Estimates, from a fitted model

Columns: ML-estimated elastic constant C12 [GPa]; ML-estimated formation energy [eV/atom]
BaMnIrO6: 100, -1.71
RbI0.98Cl0.02 (Fm-3m): 3.78, -1.72
hexagonal Si0.05Pt0.95 (P6_3/mmc, hexagonal): 247, -0.03
intermetallic Ti0.66V0.34: 96, -0.01
cubic intermetallic Ti0.1Nb0.9 (Im-3m, cubic): 129, -0.04
sodium silver fluoride Na0.5Ag0.5F: 41.3, -2.02
cadmium nitride Cd3N: 53, 0.21
magnesium zinc fluoride Mg0.8Zn0.2F2: 83, -3.64